Estimated by a model fitted to DFT

[ML-estimated r²SCAN+rVV10] interface between Hf(0001) and YF3(010) (β-YF3 type) (remark: this method failed a lab check: a work of adhesion's change between two substrates): work of separation = 0.8 J/m²
[ML-estimated r²SCAN+rVV10] interface between TiN(001) and CaTiO3(100) (orthorhombic perovskite type) (remark: this method failed a lab check: a work of adhesion's change between two substrates): work of separation = 1.35 J/m²
[ML-estimated r²SCAN+rVV10] cubic Ti2C(100) on top of cubic YNiSb(100) (remark: this method failed a lab check: work of separation): work of separation = 2.4 J/m²
[ML-estimated r²SCAN+rVV10] tetragonal TiSb2(110) on top of rhombohedral AlF3(10-11) (remark: this method failed a lab check: work of separation): work of separation = 0.77 J/m²